Estimated by a model fitted to DFT

With estimated r2SCAN+rVV10, we obtain for the P6_3/mmc Er (10-10)/P6_3/mmc Tm (10-10) interface a work of separation of 2.48 J m-2.